Machine-learning estimates, not calculations

Crystal  Space group  Case  Theory  Remark  Result
rutile TiO2  P42/mnm  1NN complex of one Cu atom in an interstitial position with S substituting for O  estimated HSE06  -  defect-pair binding energy for S_O(+6) + Cu_i(+2) → S_O–Cu_i(+8) -0.65 eV
C  Fd-3m  Bi substituting for C and the C_i defect on neighbouring sites  ML-predicted HSE06  -  fixed-charge binding energy (q = +1) 2.05 eV
Ge  Fd-3m  F_Ge–V_Ge pair in the -1 charge state, diamond-cubic  ML-HSE06  -  migration barrier 1.46 eV
rock-salt MgO  -  Ti_Mg-Ti_Mg complex  ML-HSE06  -  binding energy for Ti_Mg(+1) + Ti_Mg(+2) → Ti_Mg–Ti_Mg(+3) -0.75 eV
2H-WS2  -  Nb on W's site next to Sn on W's site  ML-predicted HSE06  -  binding energy for E_F pinned at mid-gap -0.75 eV
orthorhombic Si2N2O  -  Ca on the Si sublattice immediately neighbouring the Ta_Si substitutional defect  ML-estimated HSE06  -  binding energy of the -3 complex -0.65 eV
monoclinic HfO2  -  V_Hf-N_i complex  surrogate HSE06  -  fixed-charge binding energy for v_Hf(-4) + N_i(+1) → v_Hf–N_i(-3) 3.41 eV
zinc-blende GaP  -  nearest-neighbor pair of an extra, interstitial copper atom and sulfur at a phosphorus site  estimated HSE06  shallow levels aren't counted  +2/0 level relative to the VBM 1.39 eV
bulk hexagonal BN  -  C on the N site next to Cu at a B site  ML-estimated HSE06  -  binding energy when E_F lies at the conduction band's bottom -1.89 eV
cuprite Cu2O  -  W on Cu's site next to W on Cu's site  ML-estimated HSE06  shallow levels aren't counted  transition level for +2/+1 relative to the VBM 0.86 eV
GaAs  F-43m  Cu migration by the interstitial mechanism, zinc-blende, charge 0  estimated HSE06  -  migration barrier 0.33 eV
α-quartz SiO2  -  Fe on Si's site next to interstitial Na  ML-predicted HSE06  -  binding energy of the complex formed via Fe_Si(-1) + Na_i(+1) → Fe_Si–Na_i(0) 1.26 eV
Si  -  interstitial vanadium paired with a P substitutional  ML-predicted HSE06  shallow levels aren't counted  donor level (+/0) above Ev 0.82 eV
monoclinic ZrO2  -  V_O-N_i complex  ML-HSE06  shallow levels aren't counted  transition level above valence band (+5/+4) 0.86 eV
wurtzite AlN  -  nearest-neighbor pair of an O interstitial and Mn in place of one Al atom  ML-estimated HSE06  shallow levels aren't counted  transition level above valence band (-1/-2) 3.43 eV
4H-SiC  -  N_C-Te_Si pair  ML-estimated HSE06  -  charge-neutral pair binding energy 1.37 eV